Surrogate-model predictions

Within ML-r2SCAN+rVV10, cubic LaCd(100) on a bcc Nb(111) substrate is found to have a work of separation of 2.74 J/m². P63/mmc MnAs(10-10) on Cmcm Y3Ge4(001) was studied in ML-r2SCAN+rVV10, where its work of separation equals 1.61 J/m². Within ML-r2SCAN+rVV10, Imma Zn2SnO4(001) [spinel (100)] on Pm-3m KMgH3(100) is found to have a work of separation of 0.97 J/m². trigonal NiTe2(0001) on a cubic LaPb3(110) substrate was studied in ML-r2SCAN+rVV10, where its work of separation equals 1.1 J/m². Within ML-r2SCAN+rVV10, Cu3Au(111) on Si-ended Mo5Si3(110) (W5Si3 structure) (remark: this method has passed no lab check, and failed one on pairs that react) is found to have a work of separation of 2.68 J/m². tetragonal Hf3Ge2(110) on a monoclinic AlNbO4(110) substrate was studied in ML-r2SCAN+rVV10 (remark: this method failed a lab check: work of separation), where its work of separation equals 2.26 J/m². zinc-blende ZnTe(110) on a cubic SiGe(110) substrate was studied in ML-r2SCAN+rVV10, where its work of separation equals 1.1 J/m². Within ML-r2SCAN+rVV10, rhombohedral Bi4Se3(0001) on a tetragonal TaO2(100) substrate is found to have a work of separation of 0.35 J/m². tetragonal Ba2CaWO6(112) on an orthorhombic LaYO3(001) substrate was studied in ML-r2SCAN+rVV10, where its work of separation equals 2.3 J/m². Within ML-r2SCAN+rVV10, tetragonal Ti5Te4(100) on a hexagonal BaAg5(0001) substrate is found to have a work of separation of 0.72 J/m². tetragonal RbN3(001) on a trigonal MgCl2(0001) substrate was studied in ML-r2SCAN+rVV10, where its work of separation equals 0.17 J/m². cubic Nb3Al2C(110) on an orthorhombic ThS2(011) substrate was studied in ML-r2SCAN+rVV10 (remark: this method failed a lab check: work of separation), where its work of separation equals 2.12 J/m².